Machine-learning estimates, not calculations

Crystal	Symmetry	System	Method	Remark	Result
alpha-quartz SiO2	P3221	C on Si's site next to interstitial Be	ML-hybrid DFT (HSE06)	-	complex binding energy (C$_{\mathrm{Si}}^{0}$ + Be$_{\mathrm{i}}^{0}$ → (C$_{\mathrm{Si}}$–Be$_{\mathrm{i}}$)$^{0}$, positive means attraction) 2.16 eV
ZrO2	P21/c	As migration by the interstitial mechanism, monoclinic, charge +1	estimated hybrid DFT (HSE06)	-	migration barrier 2.66 eV
wurtzite ZnO	-	substitutional Si impurity at the Zn site next to Mn at an interstitial site	ML-predicted hybrid DFT (HSE06)	-	complex binding energy (Fermi level at the conduction band minimum, positive means attraction) 0.38 eV
diamond-cubic Ge	Fd$\bar{3}$m	Ni at a substitutional site next to H at an interstitial site	ML-predicted hybrid DFT (HSE06)	shallow levels aren't counted	(+1/−1) defect level above the top of the valence band 0.1 eV
zinc blende ZnS	F$\bar{4}$3m	substitutional Nb impurity at the Zn site next to a substitutional Sc impurity at the Zn site	ML-hybrid DFT (HSE06)	shallow levels aren't counted	(+2/+1) defect level above the top of the valence band 2.08 eV
4H-SiC	P63mc	Ag on Si's site next to Al on Si's site	estimated hybrid DFT (HSE06)	-	complex binding energy (Ag$_{\mathrm{Si}}^{-1}$ + Al$_{\mathrm{Si}}^{-1}$ → (Ag$_{\mathrm{Si}}$–Al$_{\mathrm{Si}}$)$^{-2}$, positive means attraction) -0.26 eV
monoclinic HfO$_{2}$	-	substitutional Ba impurity at the Hf site next to a substitutional Cu impurity at the Hf site	surrogate hybrid DFT (HSE06)	-	complex binding energy (neutral defects, positive means attraction) 1.88 eV
zircon-type HfSiO$_{4}$	I4$_{1}$/amd	Ru$_{\mathrm{i}}$ diffusion, q=0	ML-predicted DFT (r2SCAN)	-	migration barrier 0.97 eV